Surrogate-model predictions

We ran ML-predicted HSE06 on a complex of the gallium vacancy and an extra, interstitial sodium atom in β-Ga2O3 (C2/m) and found that its binding energy with the Fermi level at the conduction band's bottom is 2.72 eV. When Na on the Sc site neighboring a vanadium interstitial defect in cubic scandium oxide (#206) is calculated with surrogate HSE06, the pairing energy (Fermi level in the middle of the gap, positive if bound) is 1.8 eV. When Cl on O's site next to Mo on Al's site in corundum (Al2O3) is calculated with ML-predicted HSE06, the pair binding energy (Cl_O(+1) + Mo_Al(0) → Cl_O–Mo_Al(+1)) is 0.37 eV. When a complex of In at a site normally held by Zr and N at a site normally held by O at nearest-neighbour separation in ZrSiO4 (I41/amd) is calculated with ML-estimated HSE06, the binding energy associated with In_Zr(-1) + N_O(0) → In_Zr–N_O(-1) is 0.14 eV. We ran ML-HSE06 on C on O's site next to Fe on Hf's site in monoclinic HfO2 and found that its reaction energy gain for C_O(0) + Fe_Hf(-1) → C_O–Fe_Hf(-1) is 1.45 eV. When a nearest-neighbor pair of Hf on the Ga site and Ge at a Ga site in wurtzite GaN is calculated with ML-HSE06, the binding energy (positive if they attract) (Ge_Ga(+1) + Hf_Ga(+1) → Ge_Ga–Hf_Ga(+2)) is -0.44 eV. We ran ML-predicted HSE06 on S on C's site next to interstitial O in C (Fd-3m) and found that its fixed-charge binding energy for S_C(+1) + O_i(-2) → S_C–O_i(-1) is 4.49 eV. We ran ML-predicted HSE06 on nitrogen substituting for arsenic beside carbon in place of one gallium atom in zinc-blende GaAs (F-43m) and found that its binding energy when E_F lies at the conduction band's bottom is 0.68 eV. When one Li atom in place of a host W atom directly beside substitutional N on the Se site in bulk 2H-WSe2 is calculated with ML-HSE06, the pair binding energy for a Fermi level at the conduction band's bottom is -0.89 eV. When substitutional Be on the Zr site with a vacancy left by a missing O atom as its nearest neighbour in monoclinic ZrO2 is calculated with ML-predicted HSE06, the fixed-charge binding energy for Be_Zr(-2) + v_O(+2) → Be_Zr–v_O(0) is 2.02 eV. When the Se_N-Na_i pair in wurtzite AlN is calculated with ML-estimated HSE06, the binding energy for E_F pinned at the conduction band's bottom is 1.13 eV. We ran estimated hybrid DFT (HSE06) on P at the Si position complexed with vanadium at an interstitial site in quartz (SiO2) (P3221) and found that its pair binding energy for P_Si• + vanadium_i× -> (P_Si–vanadium_i)• (> 0 is attractive) is 1.28 eV.